Estimates for ideal, clean interfaces

ML-estimated r2SCAN+rVV10 predicts that P63/mmc NbSe2(0001) on R3m ZrCl2(0001) (remark: this method failed a lab check: work of separation) has a work of separation of 0.37 J/m². ML-estimated r2SCAN+rVV10 predicts that hexagonal Ru(101̄0) covered by B2 HoRh(100) has a work of separation of 4.51 J/m². ML-estimated r2SCAN+rVV10 gives Fm-3m Au(111) on P63/mcm Hf5Ge3(0001) a work of separation of 3.71 J/m². ML-estimated r2SCAN+rVV10 gives orthorhombic Nb₃B₄(001) covered by ZrSi2-type HfGe₂(021) a work of separation of 3.56 J/m². ML-estimated r2SCAN+rVV10 gives orthorhombic CaAg(010) covered by fcc Rh(111) a work of separation of 2.8 J/m². ML-estimated r2SCAN+rVV10 gives sulvanite-type Cu₃VSe₄(110) covered by orthorhombic BaPd(010) (remark: this method failed a lab check: work of separation) a work of separation of 1.4 J/m². ML-estimated r2SCAN+rVV10 gives orthorhombic V₆Si₅(010) covered by NaCl-type HoS(100) a work of separation of 2.09 J/m². ML-estimated r2SCAN+rVV10 predicts that cubic ThN(100) covered by tetragonal TaP(001) has a work of separation of 2.82 J/m². ML-estimated r2SCAN+rVV10 predicts that cubic YIr₂(100) covered by cubic La(110) has a work of separation of 3.69 J/m². ML-estimated r2SCAN+rVV10 gives chalcopyrite ZnSnSb₂(110) covered by fcc Au(111) (remark: this method failed a lab check: work of separation) a work of separation of 1.45 J/m². ML-estimated r2SCAN+rVV10 gives orthorhombic HfSi₂(010) covered by anti-ThCr2Si2-type Gd₂BiO₂(001) a work of separation of 2.52 J/m². ML-estimated r2SCAN+rVV10 gives CsCl-type YbIn(111) covered by hexagonal Mg(0001) a work of separation of 1.59 J/m². ML-estimated r2SCAN+rVV10 gives Im-3m Ra(110) on P-3m1 MgBe2N2(0001) (remark: this method failed a lab check: work of separation) a work of separation of 0.46 J/m². ML-estimated r2SCAN+rVV10 gives chalcopyrite AgInTe₂(001) covered by cubic HfRu(110) (remark: this method failed a lab check: work of separation) a work of separation of 2.13 J/m². ML-estimated r2SCAN+rVV10 predicts that cubic RhSi(110) covered by cubic HfRu(100) has a work of separation of 4.53 J/m². ML-estimated r2SCAN+rVV10 predicts that cubic Laves phase PrPt₂(100) covered by CsCl-type ThTe(110) has a work of separation of 2.69 J/m².